| formula | method | remark | result |
|---|---|---|---|
| La2O3-Al2O3-SiO2-Ta2O5 glass (27.4 mol% Al2O3, 23 mol% SiO2 and 8.8 mol% Ta2O5, balance La2O3) | ML-DFT-r2SCAN | a learned potential made the glass | per-atom formation energy -3.41 eV atom⁻¹ |
| crystalline ZrAlN2 gate electrode on amorphous HfO2 | ML-DFT-r2SCAN | a learned potential made the glass | work of adhesion W_ad for rigid separation 2.99 J/m² |